Estimated by a model fitted to DFT

{"formula": "4H-CSi", "case": "migration of the As interstitial, q = +3", "xc": "ML-estimated r²SCAN", "migration barrier [eV]": 2.77}
{"formula": "ZnSe", "sg": "F-43m", "case": "C migration by the interstitial mechanism, zinc-blende, charge 0", "xc": "surrogate r²SCAN", "migration barrier [eV]": 0.98}
{"formula": "In2O3", "sg": "Ia-3", "case": "W migration by the interstitial mechanism, bixbyite, charge +3", "xc": "ML-r²SCAN", "migration barrier [eV]": 1.73}
{"formula": "CdTe", "sg": "F-43m", "case": "Si migration by the interstitial mechanism, zinc-blende, charge +2", "xc": "ML-r²SCAN", "migration barrier [eV]": 0.69}
{"formula": "InGaAs2", "sg": "P-4m2", "case": "Hf migration by the interstitial mechanism, ordered zinc-blende, charge +4", "xc": "ML-predicted r²SCAN", "migration barrier [eV]": 1.62}
{"formula": "zinc-blende SZn", "case": "migration of the Mo interstitial, q = +1", "xc": "ML-predicted r²SCAN", "migration barrier [eV]": 0.8}
{"formula": "bulk 2H-Se2W", "case": "migration of the Te interstitial, q = 0", "xc": "surrogate r²SCAN", "migration barrier [eV]": 1.18}
{"formula": "ordered zinc-blende Si0.5Ge0.5", "case": "migration of the Bi interstitial, q = +3", "xc": "ML-predicted HSE06", "migration barrier [eV]": 1.67}
{"formula": "ZnTe", "sg": "F-43m", "case": "H migration by the interstitial mechanism, zinc-blende, charge -1", "xc": "estimated HSE06", "migration barrier [eV]": 0.93}
{"formula": "GeO2", "sg": "P42/mnm", "case": "Fe migration by the interstitial mechanism, rutile, charge 0", "xc": "estimated r²SCAN", "migration barrier [eV]": 0.42}
{"formula": "HfO2", "sg": "P21/c", "case": "Ni migration by the interstitial mechanism, monoclinic, charge +1", "xc": "ML-r²SCAN", "migration barrier [eV]": 2.64}
{"formula": "zinc-blende InP", "case": "v_In-mediated Al_In diffusion, q = -3", "xc": "estimated HSE06", "migration barrier [eV]": 2.35}